Machine-learning estimates, not calculations

An antimony–vacancy defect pair (Sb_Si–V_Si) in 4H-silicon carbide was studied in surrogate hybrid DFT (HSE06), where its pair binding energy (> 0 is attractive) for (Sb_Si-V_Si)⁻ from Sb_Si⁺ + V_Si²⁻ equals 1.29 eV.
Within ML-predicted hybrid DFT (HSE06), a cadmium–lithium defect pair (Cd_Be–Li_Be) in wurtzite beryllium oxide is found to have a pair binding energy (> 0 is attractive) for (Cd_Be-Li_Be)⁻ from Cd_Be⁰ + Li_Be⁻ of -0.01 eV.
Within estimated hybrid DFT (HSE06), Cu on Ga's site next to interstitial N in β-Ga2O3 (C2/m) is found to have a pair binding energy (> 0 is attractive) for neutral pair from neutral constituents of 1.99 eV.
Within ML-hybrid DFT (HSE06), an arsenic–phosphorus defect pair (As_P–P_In) in zinc blende indium phosphide (F4̄3m, no. 216) is found to have a pair binding energy (> 0 is attractive) for (As_P-P_In)⁰ from As_P⁰ + P_In⁰ of 0.6 eV.
Within surrogate hybrid DFT (HSE06), N on Ge's site next to interstitial K in zinc-blende SiGe (F-43m) (an ordered alloy) is found to have a pair binding energy (> 0 is attractive) for (N_Ge-Kᵢ)⁺ from N_Ge⁰ + Kᵢ⁺ of 0.38 eV.
An iron–lithium defect pair (Feᵢ–Liᵢ) in wurtzite zinc oxide was studied in estimated hybrid DFT (HSE06), where its pair binding energy (> 0 is attractive) for (Feᵢ-Liᵢ)³⁺ from Feᵢ²⁺ + Liᵢ⁺ equals -0.77 eV.
Within ML-hybrid DFT (HSE06), an antimony–oxygen defect pair (Sb_Si–Oᵢ) in beta-silicon nitride is found to have a pair binding energy (> 0 is attractive) for (Sb_Si-Oᵢ)⁺ from Sb_Si⁺ + Oᵢ⁰ of 0.05 eV.
A calcium–germanium defect pair (Ca_Ga–Ge_Ga) in hexagonal gallium nitride was studied in ML-estimated hybrid DFT (HSE06), where its pair binding energy (> 0 is attractive) for (Ca_Ga-Ge_Ga)⁺ from Ca_Ga⁰ + Ge_Ga⁺ equals 0.25 eV.
Within ML-hybrid DFT (HSE06), an iron–hafnium defect pair (Fe_Al–Hf_Al) in corundum (alumina) is found to have a pair binding energy (> 0 is attractive) for neutral pair from neutral constituents of 3.53 eV.
Within ML-estimated hybrid DFT (HSE06), C on O's site next to P on Hf's site in monoclinic HfO2 (P21/c) is found to have a pair binding energy (> 0 is attractive) for (C_O-P_Hf)⁵⁻ from C_O²⁻ + P_Hf³⁻ of -0.4 eV.
A copper–hydrogen defect pair (Cu_Ge–Hᵢ) in diamond-cubic germanium (Fd3̄m, no. 227) was studied in ML-predicted hybrid DFT (HSE06), where its pair binding energy (> 0 is attractive) for (Cu_Ge-Hᵢ)⁰ from Cu_Ge⁻ + Hᵢ⁺ equals 1.06 eV.
Within ML-predicted hybrid DFT (HSE06), a zirconium–vacancy defect pair (Zr_Ga–V_Ga) in cubic gallium arsenide is found to have a pair binding energy (> 0 is attractive) for neutral pair from neutral constituents of 1.62 eV.
Within surrogate hybrid DFT (HSE06), C on Ce's site next to Mg on Ce's site in ceria (CeO2) (Fm-3m) is found to have a pair binding energy (> 0 is attractive) for (C_Ce-Mg_Ce)⁰ from C_Ce⁰ + Mg_Ce⁰ of 1.2 eV.
Within ML-estimated hybrid DFT (HSE06), a lanthanum–tin defect pair (La_Si–Sn_Zr) in zircon (ZrSiO₄) is found to have a pair binding energy (> 0 is attractive) for Fermi energy at the valence band edge of 0.36 eV.
Within ML-estimated hybrid DFT (HSE06), As on Si's site next to Na on Si's site in alpha-quartz SiO2 (P3221) is found to have a pair binding energy (> 0 is attractive) for (As_Si-Na_Si)²⁺ from As_Si⁺ + Na_Si⁺ of 0.29 eV.
A selenium–tellurium defect pair (Se_O–Te_O) in baddeleyite (zirconia) was studied in ML-predicted hybrid DFT (HSE06), where its pair binding energy (> 0 is attractive) for neutral pair from neutral constituents equals 0.57 eV.
Within ML-hybrid DFT (HSE06), an antimony–carbon defect pair (Sb_C–Cᵢ) in carbon (C) (Fd3̄m, no. 227) is found to have a pair binding energy (> 0 is attractive) for (Sb_C-Cᵢ)⁻ from Sb_C⁺ + Cᵢ²⁻ of 5.02 eV.
Within ML-estimated hybrid DFT (HSE06), a lanthanum–niobium defect pair (La_Al–Nb_Al) in 2H-aluminum nitride is found to have a pair binding energy (> 0 is attractive) for (La_Al-Nb_Al)²⁻ from La_Al⁰ + Nb_Al²⁻ of 0.55 eV.
Mg on Ti's site next to W on Ti's site in anatase TiO2 (I41/amd) was studied in estimated hybrid DFT (HSE06), where its pair binding energy (> 0 is attractive) for (Mg_Ti-W_Ti)²⁺ from Mg_Ti⁰ + W_Ti²⁺ equals 0.21 eV.
Within estimated hybrid DFT (HSE06), a carbon–niobium defect pair (C_As–Nb_In) in CuAu-I ordered GaInAs₂ (an ordered alloy) is found to have a pair binding energy (> 0 is attractive) for (C_As-Nb_In)⁻ from C_As⁻ + Nb_In⁰ of 0.08 eV.
A zinc–nickel defect pair (Zn_Sn–Niᵢ) in rutile tin dioxide (P4₂/mnm, no. 136) was studied in ML-predicted hybrid DFT (HSE06), where its pair binding energy (> 0 is attractive) for Fermi energy at mid-gap equals 2.82 eV.
Within ML-hybrid DFT (HSE06), interstitial Cr next to interstitial F in rutile GeO2 (P42/mnm) is found to have a pair binding energy (> 0 is attractive) for (Crᵢ-Fᵢ)⁰ from Crᵢ⁺ + Fᵢ⁻ of 0.92 eV.
An yttrium–zirconium defect pair (Y_In–Zr_Zn) in IGZO (InGaZnO₄) (P2/m, no. 10) (an ordered alloy) was studied in ML-predicted hybrid DFT (HSE06), where its pair binding energy (> 0 is attractive) for (Y_In-Zr_Zn)²⁺ from Y_In⁰ + Zr_Zn²⁺ equals 0.12 eV.
Within estimated hybrid DFT (HSE06), a rhenium–fluorine defect pair (Re_Mo–Fᵢ) in molybdenite (molybdenum disulfide) (P6₃/mmc, no. 194) is found to have a pair binding energy (> 0 is attractive) for Fermi energy at mid-gap of 0.35 eV.
A silver–lanthanum defect pair (Ag_La–La_O) in hexagonal lanthanum oxide was studied in ML-hybrid DFT (HSE06), where its pair binding energy (> 0 is attractive) for (Ag_La-La_O)⁴⁺ from Ag_La⁻ + La_O⁵⁺ equals 2.81 eV.
A copper–zirconium defect pair (Cu_Zn–Zr_Zn) in zinc telluride (ZnTe) (F4̄3m, no. 216) was studied in surrogate hybrid DFT (HSE06), where its pair binding energy (> 0 is attractive) for (Cu_Zn-Zr_Zn)⁻ from Cu_Zn⁻ + Zr_Zn⁰ equals 0.11 eV.
An aluminum–carbon defect pair (Al_Mg–C_O) in B1 magnesium oxide was studied in ML-estimated hybrid DFT (HSE06), where its pair binding energy (> 0 is attractive) for (Al_Mg-C_O)⁰ from Al_Mg⁺ + C_O⁻ equals 1.09 eV.
A carbon–phosphorus defect pair (C_Te–P_Te) in zinc blende cadmium telluride was studied in surrogate hybrid DFT (HSE06), where its pair binding energy (> 0 is attractive) for neutral pair from neutral constituents equals 0.35 eV.
Zn on In's site next to interstitial Fe in bixbyite In2O3 (Ia-3) was studied in ML-predicted hybrid DFT (HSE06), where its pair binding energy (> 0 is attractive) for (Zn_In-Feᵢ)³⁺ from Zn_In⁰ + Feᵢ³⁺ equals 1.39 eV.
Within estimated hybrid DFT (HSE06), B on Zn's site next to interstitial N in cubic ZnSe is found to have a pair binding energy (> 0 is attractive) for (B_Zn-Nᵢ)⁰ from B_Zn⁺ + Nᵢ⁻ of 1.37 eV.
Te on O's site next to W on Hf's site in HfZrO4 (Pc) (an ordered alloy) was studied in surrogate hybrid DFT (HSE06), where its pair binding energy (> 0 is attractive) for Fermi level at the host's own trapped hole's level equals -1.46 eV.
Interstitial Cl next to interstitial Cu in cubic Sc2O3 (Ia-3) was studied in ML-estimated hybrid DFT (HSE06), where its pair binding energy (> 0 is attractive) for Fermi energy at the conduction band edge equals 0.44 eV.